Machine-learning estimates, not calculations

Crystal & Functional & Ideal work of separation [J/m²] \\
\hline
I4/mcm Mo5Si3(101) on R-3m LiPb(01-12) & ML-predicted r2SCAN+rVV10 & 1.9 \\
tetragonal ThOS (001)/antifluorite Li$_{2}$O (111) junction & ML-predicted r2SCAN+rVV10 & 0.3 \\
orthorhombic ScGe (001)/orthorhombic Pd$_{3}$B (001) junction & ML-predicted r2SCAN+rVV10 & 2.9 \\
cubic ThN (100)/trigonal HfTe$_{2}$ (0001) junction & ML-predicted r2SCAN+rVV10 & 1.3 \\